## rhombohedral In4PtCaGe2 (R-3m, No. 166)
ML-r2SCAN results
shear modulus G: 27.1 GPa

## trigonal Zn10Au6Pt (P-31m, No. 162)
ML-r2SCAN results
compression modulus: 123 GPa

## tetragonal GaZn2CuO4 (I-42m, No. 121), neutral gallium vacancy, Ga-rich
ML-r2SCAN+rVV10 results
E_form: 4.55 eV

## SrPd2In3 (Pn-3m)
ML-r2SCAN results
shear modulus G: 27.1 GPa

## orthorhombic WBe3N4 (Pnma, No. 62), (201) facet, from the bulk band edges
ML-r2SCAN results
VBM depth below vacuum: 6.27 eV

## melt-quenched amorphous Ga2O3-Ta2O5 (35 mol% Ta2O5, balance Ga2O3)
ML-r2SCAN results
remark: a learned potential made the glass
energy of formation per atom: -2.55 eV per atom

## tetragonal InPtRuZr (I-4m2, No. 119)
ML-r2SCAN results
shear modulus G: 84 GPa

## melt-quenched amorphous TeO2-SiO2-GeO2 (26 mol% SiO2 and 21 mol% GeO2, balance TeO2)
ML-r2SCAN+rVV10 results
remark: a learned potential made the glass
ΔE_form: -1.68 eV per atom